Within ML-r2SCAN, amorphous Cu57Zr15Ca19Nb9 (remark: a learned potential made the glass) is found to have a gravimetric density of 5.94 g/cc.